Machine-learning estimates, not calculations

| Crystal | Method | Remark | Work of separation per unit area [J/m^2] |
|---|---|---|---|
| SnSb2Te4(0001)/hexagonal ZnS(0001)A | estimated r2SCAN+rVV10 | - | 0.38 |
| Ru(0001)/Pd(110) | estimated r2SCAN+rVV10 | - | 3.96 |
| Li2CeN2(0001)/MgO2H2(0001) | estimated r2SCAN+rVV10 | - | 0.79 |
| Hf(10-11)/KI(100) | estimated r2SCAN+rVV10 | this method failed a lab check: work of separation | 0.5 |
| Au(111)/V3B4(001) | estimated r2SCAN+rVV10 | - | 3.54 |
| P-4m2 AlGaAs2(100) [zincblende (110)] on Ama2 Sr2SnS4(010) | estimated r2SCAN+rVV10 | - | 0.93 |
| Pd3Te2(010)/LiC(011) | estimated r2SCAN+rVV10 | this method failed a lab check: work of separation | 0.94 |
| TaRu(101)/YB12(110) | estimated r2SCAN+rVV10 | - | 5.16 |
| TaTe2(20-1)/Ru5Si3(010) | estimated r2SCAN+rVV10 | - | 1.39 |
| Im-3m Fe(110) on Cmcm Hf3AlN(001) | estimated r2SCAN+rVV10 | - | 3.93 |
| Pnnm Pd2B(110) on R-3m CuInO2(11-20) | estimated r2SCAN+rVV10 | this method failed a lab check: work of separation | 1.62 |
| I4/mcm CoSn2(100) on Fm-3m ScSe(100) | estimated r2SCAN+rVV10 | - | 1.16 |
| cubic GeTe(100)/RuAs2(101) | estimated r2SCAN+rVV10 | - | 1.67 |
| CrO2(110)/Ga2Te5(100) | estimated r2SCAN+rVV10 | this method failed a lab check: work of separation | 0.54 |
| I4/m Ti5Se4(110) on P43212 Y2Ge2O7(001) | estimated r2SCAN+rVV10 | this method failed a lab check: work of separation | 1.05 |
| P6/mmm BaAg5(10-10) on P4/mbm Hf3Si2(100) | estimated r2SCAN+rVV10 | - | 2.65 |